Neural-network predictions (not calculations):

formula & theory & remark & electron injection barrier [eV] \\
\hline
Ni3Sn4/4H-SiC(000-1) Schottky contact & ML-r2SCAN with HSE06 band edges & this method failed a lab check & 1.6 \\
YTe on AlAs(110) & ML-r2SCAN with HSE06 band edges & this method failed a lab check & 0.8 \\
TaRu/diamond(001) Schottky contact & ML-r2SCAN with HSE06 band edges & this method failed a lab check & 4.2 \\
Ti3Cu4/ZnO(10-10) Schottky contact & ML-r2SCAN with HSE06 band edges & this method failed a lab check & -0.3 \\
Ta2Ni/GaSb(001) Schottky contact & ML-r2SCAN with HSE06 band edges & this method failed a lab check & 0.5 \\
Sc3RuC4/Si(110) Schottky contact, with segregated C & ML-r2SCAN with HSE06 band edges & this method failed a lab check & 0.4 \\
ScCu/InAlP2(001) Schottky contact & ML-r2SCAN with HSE06 band edges & this method failed a lab check & 0.8 \\
AuSn/Si(110) Schottky contact & ML-r2SCAN with HSE06 band edges & this method failed a lab check & 0.7 \\
ScPd on α-Ga2O3(0001) & ML-r2SCAN with HSE06 band edges & this method failed a lab check & 0.0 \\
Ti2N on GaP(001) & ML-r2SCAN with HSE06 band edges & this method failed a lab check & 1.1 \\
Sc on c-BN(110) & ML-r2SCAN with HSE06 band edges & this method failed a lab check & 3.5 \\
NiB/Si(111) Schottky contact, with segregated Sn & ML-r2SCAN with HSE06 band edges & this method failed a lab check & 0.5 \\
Mg2La on Ge(110) & ML-r2SCAN with HSE06 band edges & this method failed a lab check & 0.6 \\
MoIr3/ZnO(10-10) Schottky contact & ML-r2SCAN with HSE06 band edges & this method failed a lab check & 0.1 \\
V3Rh/ZnS(110) Schottky contact & ML-r2SCAN with HSE06 band edges & this method failed a lab check & 1.2 \\
YSe on ZnO(000-1) & ML-r2SCAN with HSE06 band edges & this method failed a lab check & 0.2 \\
ZrGe/BeTe(001) Schottky contact & ML-r2SCAN with HSE06 band edges & this method failed a lab check & 1.5 \\
Nb3In on GaN(0001) & ML-r2SCAN with HSE06 band edges & this method failed a lab check & 0.6 \\
ScNi2Ga/AlN(10-10) Schottky contact & ML-r2SCAN with HSE06 band edges & this method failed a lab check & 2.5 \\
Ta5B6/SiGe(001) Schottky contact & ML-r2SCAN with HSE06 band edges & this method failed a lab check & 0.7 \\
GdSi/ZnO(0001) Schottky contact & ML-r2SCAN with HSE06 band edges & this method failed a lab check; 4f levels left out & -0.7 \\
TaB on 4H-SiC(000-1) & ML-r2SCAN with HSE06 band edges & this method failed a lab check & 1.4 \\
ScH2/Si(111) Schottky contact, with segregated Y & ML-r2SCAN with HSE06 band edges & this method failed a lab check & 0.2 \\
V3Sn/4H-SiC(000-1) Schottky contact & ML-r2SCAN with HSE06 band edges & this method failed a lab check & 1.4 \\
RhBi/CdSe(0001) Schottky contact & ML-r2SCAN with HSE06 band edges & this method failed a lab check & -0.1 \\
ScCo/GaN(10-10) Schottky contact & ML-r2SCAN with HSE06 band edges & this method failed a lab check & 0.6 \\
La2Sn5/AlGaN2(000-1) Schottky contact & ML-r2SCAN with HSE06 band edges & this method failed a lab check & 2.4 \\
ScGe/3C-SiC(110) Schottky contact & ML-r2SCAN with HSE06 band edges & this method failed a lab check & 0.5 \\
Rh3Se8/Si(001) Schottky contact & ML-r2SCAN with HSE06 band edges & this method failed a lab check & 0.3 \\
ZrRu2 on β-Ga2O3(100) & ML-r2SCAN with HSE06 band edges & this method failed a lab check & 0.2 \\
HfIr3/AlGaN2(000-1) Schottky contact & ML-r2SCAN with HSE06 band edges & this method failed a lab check & 2.2 \\
VNi3 on CdTe(001) & ML-r2SCAN with HSE06 band edges & this method failed a lab check & 0.5 \\